## NpKS$_{2}$ (0001) surface (R-3m, no. 166)
ML-r2SCAN+rVV10 results
surface energy: 0.64 J/m2

## VB$_{4}$O$_{7}$ (Cmcm, no. 63)
ML-r2SCAN+U results
average electron effective mass: 14.1 m₀

## beryllium chloride (Ibam, no. 72), Rh at the Be position
ML-hybrid DFT (HSE06) results
remark: further charges may be stable
(0/−) acceptor level above the valence band: 4.66 eV

## GaFe(PO4)2 (P2)
ML-r2SCAN+U and HSE06 results
ε(0): 6.46